Rough figures, taken from calculations and perturbed at random.

For C on O's site next to Cl on O's site in alpha-Al2O3 (R-3c) (remark: C_O–Cl_O(+7) has rearranged away from the named sites; C_O–Cl_O(+7) may not be converged; the host may rearrange around C_O–Cl_O(+7); C_O(+6) may not be converged), the binding energy (positive if they attract) (C_O(+6) + Cl_O(+1) → C_O–Cl_O(+7)) expected from approximate PBE0 is -1.99 eV.
Approximate DFT-r2SCAN puts the free energy of segregation to grain boundaries for the Al(O) alloy at 850 K at about -0.26 eV.
For a system consisting of interfacial As-site Bi in the AlAs/GaAs(001) heterostructure (1.56×10¹⁴ cm⁻²), the approximate DFT-r2SCAN shift of the band offsets (AlAs less GaAs) is -0.01 eV.
For a sulfur–tin defect pair (S_O–Sn_Ga) in monoclinic gallia (remark: S_O–Sn_Ga(+5) may not be converged), we find the approximate DFT-HSE06 transition level below conduction band (+5/+3) to be about 3.51 eV.
For WSTe/PdSe2 bilayer, the electron barrier from the lower sheet into the upper at the approximate r²SCAN+rVV10 with HSE06 band edges level of theory is 0.4 eV.
Based on approximate r²SCAN+rVV10 with HSE06 band edges, the hole barrier from the lower sheet into the upper for MoSe2/SiH bilayer (remark: this method failed a lab check: barrier for holes) is estimated at about -0.30 eV.
Approximate DFT-HSE06 transition level below conduction band (0/-1) for a chlorine–vacancy defect pair (Cl_O–V_Cu) in Cu2O (dicopper oxide) (Pn-3m, cubic): about 0.4 eV.
Using approximate DFT-r2SCAN, we find that the solute-vacancy binding energy (positive if they attract) for vacancy-mediated cobalt diffusion on the nickel sublattice in Ni (nickel) is 0.01 eV.
Applied to a carbon–gallium defect pair (C_O–Ga_Hf) in ordered Hf0.5Zr0.5O2 (Pc, monoclinic, ordered alloy), approximate PBE0 gives the transition level above valence band (+1/-3) as 4.05 eV.
The approximate DFT-r2SCAN result for the activation energy of diffusion of vacancy-mediated vanadium diffusion on the rhodium sublattice in Rh (metallic rhodium) is 3.2 eV.
Within the approximate DFT-r2SCAN approximation, the transition level above valence band (-1/-3) for Zn on Ga's site next to a vacancy of Ga in InGaZnO4 (P2/m, an ordered alloy) (remark: the host may rearrange around Zn_Ga–v_Ga(-1)) takes the value about 0.3 eV.
Next is vacancy-mediated sulfur diffusion on the oxygen sublattice in wurtzite beryllia (P63mc, hexagonal, charge state +2), where approximate DFT-HSE06 puts the migration barrier (within the (0 0 1) plane) at about 2.4 eV.
In this work, the valence offset (film less substrate) for the SiC(111)B [F-43m]/HfS2(0001) heterojunction at the approximate r²SCAN+rVV10 with HSE06 band edges level is 0.58 eV.
If you need the migration barrier (in all three dimensions) for vacancy-mediated beryllium diffusion on the boron sublattice in zincblende boron nitride (F-43m, cubic, charge state -4) (remark: The guest and the vacancy have formal charges of one sign, so they may repel, and be kept together only by the definition), approximate DFT-HSE06 gives 3.70 eV.
The approximate DFT-r2SCAN prediction for the migration barrier (in all three dimensions) of interstitial oxygen (O_i) diffusion in fluorite-type cobalt disilicide (Fm-3m, cubic) is 1.57 eV.
The approximate DFT-r2SCAN value of the migration barrier (in all three dimensions) for Zr migration by the vacancy mechanism in Y2O3 (Ia-3, bixbyite, on Y's site, paired with a vacancy of Y, charge -2) is 3.87 eV.
System: vacancy-mediated chlorine diffusion on the oxygen sublattice in garnet Y3Al5O12 (Ia-3d, cubic, charge state +1) (remark: At the highest saddle the closed shell isn't the lowest electronic state); functional: approximate DFT-HSE06; top of the highest hop in which the guest moves: about 2.93 eV.
